Machine-learning estimates, not calculations

Q: What does ML-predicted r²SCAN+rVV10 give for orthorhombic ScSi(111) with a tetragonal TaP(101) overlayer?
A: The work of separation (WoS) is 2.52 J/m².

Task: estimate the ML-predicted r²SCAN+rVV10 result for monoclinic Y2Si2O7(110) with a cubic LaH2(111) overlayer (remark: this method failed a lab check: work of separation).
Answer: work of separation (WoS) 1.2 J/m²